WMo3O2S6 (P-6m2), at 300 K / ML-r2SCAN+rVV10 / ω at 90% κ_ph accumulation 177 cm⁻¹
Ba2Zr2Si3Ge3O18 (P-6c2), at 300 K / ML-DFT-r2SCAN / ω at 90% κ_ph accumulation 232 cm⁻¹
Y2NBr2Cl (C2/m), at 300 K / ML-r2SCAN+rVV10 / ω at 90% κ_ph accumulation 134 cm⁻¹
BiSbSe3 (P21/c), at 300 K / ML-DFT-r2SCAN / ω at 90% κ_ph accumulation 73.4 cm⁻¹
BaO2F (Cc), at 300 K / ML-DFT-r2SCAN / ω at 90% κ_ph accumulation 109 cm⁻¹
Sn3GeSe4 (Pm), at 300 K / ML-r2SCAN+rVV10 / ω at 90% κ_ph accumulation 93 cm⁻¹
RbMn(PO4)2 (P-1), at 300 K / ML-DFT-r2SCAN / ω at 90% κ_ph accumulation 324 cm⁻¹
MgGe2O5 (Pbam), at 300 K / ML-DFT-r2SCAN / ω at 90% κ_ph accumulation 243 cm⁻¹
MgReC2O7 (Pbcm), at 300 K / ML-DFT-r2SCAN / ω at 90% κ_ph accumulation 171 cm⁻¹
YTa3O9 (Pnma), at 300 K / ML-DFT-r2SCAN / ω at 90% κ_ph accumulation 232 cm⁻¹
Ca2InSbSe5 (Cmc21), at 300 K / ML-r2SCAN+rVV10 / ω at 90% κ_ph accumulation 128 cm⁻¹
NiMn2SeO6 (C2/c), at 300 K / ML-DFT-r2SCAN / ω at 90% κ_ph accumulation 144 cm⁻¹
TlPbAlF6 (Imma), at 300 K / ML-DFT-r2SCAN / ω at 90% κ_ph accumulation 405 cm⁻¹
Ga4TeS3 (P63mc), at 300 K / ML-r2SCAN+rVV10 / ω at 90% κ_ph accumulation 103 cm⁻¹
BaAl(BO3)Cl2 (P63/m), at 300 K / ML-DFT-r2SCAN / ω at 90% κ_ph accumulation 375 cm⁻¹
BaMg2As2 (P-3m1), at 300 K / ML-r2SCAN+rVV10 / ω at 90% κ_ph accumulation 122 cm⁻¹
Mn2Al6CuO12 (Ibam), at 300 K / ML-r2SCAN+U / ω at 90% κ_ph accumulation 287 cm⁻¹
Ba2Ca2Au2F15 (I-4), at 300 K / ML-DFT-r2SCAN / ω at 90% κ_ph accumulation 122 cm⁻¹
K2LiAsO4 (C2/c), at 300 K / ML-DFT-r2SCAN / ω at 90% κ_ph accumulation 240 cm⁻¹
Zn3MnFe8O16 (P-4m2), at 300 K / ML-r2SCAN+U / ω at 90% κ_ph accumulation 151 cm⁻¹
Mg7Al15CoSi7O45 (P21/m), at 300 K / ML-r2SCAN+rVV10 / ω at 90% κ_ph accumulation 268 cm⁻¹
Na2FeF5 (C2/c), at 300 K / ML-r2SCAN+U / ω at 90% κ_ph accumulation 284 cm⁻¹
TiTl3Co3Cl11 (P-3m1), at 300 K / ML-r2SCAN+U+rVV10 / ω at 90% κ_ph accumulation 166 cm⁻¹
MgTiSeO6 (P1), at 300 K / ML-DFT-r2SCAN / ω at 90% κ_ph accumulation 190 cm⁻¹
C20H15Br2NO (P-1), at 300 K / ML-DFT-r2SCAN / ω at 90% κ_ph accumulation 117 cm⁻¹
Bi3O2F5 (Pnma), at 300 K / ML-DFT-r2SCAN / ω at 90% κ_ph accumulation 235 cm⁻¹
Gd3CrSiS7 (P63), at 300 K / ML-DFT-r2SCAN / ω at 90% κ_ph accumulation 83 cm⁻¹
BaSr2CaSn2 (C2), at 300 K / ML-DFT-r2SCAN / ω at 90% κ_ph accumulation 82 cm⁻¹
CsNaS (Pnma), at 300 K / ML-DFT-r2SCAN / ω at 90% κ_ph accumulation 112 cm⁻¹
Sc3V8InO24 (P-1), at 300 K / ML-r2SCAN+U / ω at 90% κ_ph accumulation 246 cm⁻¹
LiCe4AgOs2O12 (C2/m), at 300 K / ML-DFT-r2SCAN / ω at 90% κ_ph accumulation 147 cm⁻¹
LiMgPdF5 (Imma), at 300 K / ML-r2SCAN+U / ω at 90% κ_ph accumulation 195 cm⁻¹